Machine-learning estimates, not calculations

{"compound": "2H-S2W", "space_group": "P6_3/mmc, No. 194", "system": "pair made of Mo on the W site and Re on the W site", "method": "surrogate HSE06", "binding energy (positive if they attract) (Mo_W(0) + Re_W(-1) → Mo_W–Re_W(-1)) [eV]": -0.15}
{"compound": "beta-Ga2O3", "system": "pair made of La on the Ga site and Ti on the Ga site", "method": "estimated HSE06", "binding energy (positive if they attract) (La_Ga(0) + Ti_Ga(0) → La_Ga–Ti_Ga(0)) [eV]": 0.05}
{"compound": "diamond cubic Si", "space_group": "Fd-3m", "system": "Pt on Si's site next to interstitial Si", "method": "ML-estimated HSE06", "remark": "shallow levels aren't counted", "transition level above valence band (+1/0) [eV]": 0.42}
{"compound": "4H-CSi", "system": "pair made of Se on the Si site and an interstitial N atom", "method": "ML-HSE06", "binding energy (positive if they attract) (Se_Si(0) + N_i(-1) → Se_Si–N_i(-1)) [eV]": 0.93}
{"compound": "monoclinic GaInO4Zn", "space_group": "P2/m, No. 10", "system": "pair made of Sr on the In site and an interstitial vanadium atom, an ordered alloy", "method": "ML-predicted HSE06", "binding energy (positive if they attract) (between neutral defects) [eV]": 3.14}
{"compound": "AlAs", "system": "pair made of Ca on the Al site and Fe on the Al site", "method": "ML-HSE06", "binding energy (positive if they attract) (Fermi level at mid-gap) [eV]": 0.13}
{"compound": "GaSb", "system": "pair made of Te on the Sb site and an interstitial H atom", "method": "ML-HSE06", "binding energy (positive if they attract) (Te_Sb(+1) + H_i(-1) → Te_Sb–H_i(0)) [eV]": 0.69}
{"compound": "β-N4Si3", "system": "pair made of Sn on the Si site and Zr on the Si site", "method": "ML-predicted HSE06", "remark": "shallow levels aren't counted", "transition level above valence band (+1/0) [eV]": 0}
{"compound": "NTi", "system": "N-vacancy-assisted migration of N-site Cu", "method": "ML-estimated r2SCAN", "migration barrier [eV]": 3.47}
{"compound": "m-O2Zr", "system": "pair made of Sc on the Zr site and an interstitial Mn atom", "method": "ML-predicted HSE06", "remark": "shallow levels aren't counted", "transition level above valence band (0/-1) [eV]": 3.76}
{"compound": "InP", "system": "interstitial Re (Re_i) diffusion, q = +3", "method": "ML-r2SCAN", "migration barrier [eV]": 1.56}
{"compound": "AsGa", "system": "Ga-vacancy-assisted migration of Ga-site Sr, q = -4", "method": "ML-estimated r2SCAN", "migration barrier [eV]": 2.43}
{"compound": "zinc-blende ZnSe", "space_group": "F-43m", "system": "Ti on Zn's site next to interstitial Be", "method": "ML-estimated HSE06", "binding energy (positive if they attract) (Ti_Zn(0) + Be_i(+1) → Ti_Zn–Be_i(+1)) [eV]": 0.43}
{"compound": "m-HfO2", "system": "pair made of Ta on the Hf site and an interstitial Cu atom", "method": "surrogate HSE06", "remark": "shallow levels aren't counted", "transition level above valence band (+1/0) [eV]": 4.68}
{"compound": "wurtzite ZnO", "space_group": "P63mc", "system": "P on Zn's site next to interstitial vanadium (V, which isn't a vacancy)", "method": "ML-predicted HSE06", "remark": "shallow levels aren't counted", "transition level above valence band (+3/+2) [eV]": 1.16}
{"compound": "α-Al2O3", "space_group": "R-3c, No. 167", "system": "pair made of Na on the Al site and Si on the Al site", "method": "estimated HSE06", "remark": "shallow levels aren't counted", "transition level below conduction band (-1/-3) [eV]": 0.4}
{"compound": "alpha-quartz GeO2", "space_group": "P3_121, No. 152", "system": "pair made of Se on the O site and an O monovacancy", "method": "surrogate HSE06", "binding energy (positive if they attract) (between neutral defects) [eV]": 0.6}
{"compound": "monoclinic HfO4Zr", "space_group": "Pc, No. 7", "system": "pair made of Al on the Hf site and Te on the O site, an ordered alloy", "method": "ML-estimated HSE06", "remark": "shallow levels aren't counted", "transition level above valence band (+7/+5) [eV]": 0.81}
{"compound": "bixbyite In2O3", "space_group": "Ia-3", "system": "Cl on O's site next to Ge on In's site", "method": "ML-HSE06", "binding energy (positive if they attract) (Cl_O(+1) + Ge_In(+1) → Cl_O–Ge_In(+2)) [eV]": -0.34}
{"compound": "zincblende GeSi", "system": "pair made of S on the Si site and an interstitial Be atom, an ordered alloy", "method": "estimated HSE06", "remark": "shallow levels aren't counted", "transition level above valence band (+1/0) [eV]": 0.59}
{"compound": "α-quartz O2Si", "space_group": "P3_221, No. 154", "system": "pair made of a Si monovacancy and an interstitial F atom", "method": "surrogate HSE06", "binding energy (positive if they attract) (between neutral defects) [eV]": 2.23}
{"compound": "bixbyite O3Sc2", "space_group": "Ia-3, No. 206", "system": "interstitial N (N_i) diffusion, q = +1", "method": "ML-r2SCAN", "migration barrier [eV]": 1.73}
{"compound": "rutile SnO2", "space_group": "P42/mnm", "system": "Cu on Sn's site next to Sb on Sn's site", "method": "surrogate HSE06", "binding energy (positive if they attract) (Cu_Sn(-3) + Sb_Sn(+1) → Cu_Sn–Sb_Sn(-2)) [eV]": 1.34}
{"compound": "cubic O3Y2", "system": "pair made of an Y monovacancy and an interstitial Fe atom", "method": "ML-HSE06", "remark": "shallow levels aren't counted", "transition level above valence band (-1/-2) [eV]": 3.63}
{"compound": "AlN", "system": "pair made of Ag on the Al site and Si on the N site", "method": "estimated HSE06", "binding energy (positive if they attract) (Ag_Al(-2) + Si_N(-1) → Ag_Al–Si_N(-3)) [eV]": -0.64}
{"compound": "diamond-cubic C", "space_group": "Fd-3m, No. 227", "system": "C-vacancy-assisted migration of C-site Nb, q = -1", "method": "estimated r2SCAN", "migration barrier [eV]": 8.29}
{"compound": "Cu2O", "space_group": "Pn-3m", "system": "interstitial Mn next to interstitial N", "method": "surrogate HSE06", "binding energy (positive if they attract) (between neutral defects) [eV]": 2.04}
{"compound": "h-BN", "space_group": "P63/mmc", "system": "C on N's site next to Y on B's site", "method": "ML-predicted HSE06", "binding energy (positive if they attract) (between neutral defects) [eV]": 0.74}
{"compound": "2H-MoS2", "system": "pair made of Y on the Mo site and a Mo monovacancy", "method": "ML-predicted HSE06", "binding energy (positive if they attract) (Y_Mo(-1) + v_Mo(0) + h⁺ → Y_Mo–v_Mo(0)) [eV]": 1.59}
{"compound": "2H-Se2W", "system": "pair made of O on the Se site and Ti on the W site", "method": "ML-HSE06", "binding energy (positive if they attract) (Fermi level at mid-gap) [eV]": 0.32}
{"compound": "A-La2O3", "system": "pair made of Ge on the La site and Mg on the La site", "method": "ML-predicted HSE06", "remark": "shallow levels aren't counted", "transition level above valence band (0/-2) [eV]": 3.52}
{"compound": "GaN", "system": "pair made of Cl on the N site and Se on the N site", "method": "ML-estimated HSE06", "binding energy (positive if they attract) (Cl_N(+2) + Se_N(+1) → Cl_N–Se_N(+3)) [eV]": -0.81}